Surrogate-model predictions

## Fm-3m TbAs(100) on Fm-3m BaSe(100)
ML-r²SCAN+rVV10 results
remark: this method failed a lab check: work of separation
interfacial work of separation: 0.61 J m⁻²

## P6/mmm LaZn5(10-10) on R-3m KYS2(0001)
ML-r²SCAN+rVV10 results
remark: this method failed a lab check: work of separation
interfacial work of separation: 0.35 J m⁻²

## ThRh3(100) grown on MoSe2(0001)
ML-r²SCAN+rVV10 results
remark: this method failed a lab check: work of separation
interfacial work of separation: 1.68 J m⁻²

## PdCoO2(0001) grown on Nb5Ge3(110)
ML-r²SCAN+rVV10 results
interfacial work of separation: 5.5 J m⁻²